Estimates for ideal, clean interfaces

PtF4(010) grown on HgCdTe2(001) [zincblende (100)]
functional: estimated r2SCAN+rVV10
ideal work of separation: 0.51 J/m2